{"formula": "RbK2CoF5", "sg": "P4/mbm", "xc": "ML-DFT-r2SCAN", "B0 [GPa]": 42.9}
{"formula": "CaAlHf4", "sg": "P-3m1", "xc": "ML-DFT-r2SCAN", "B0 [GPa]": 72}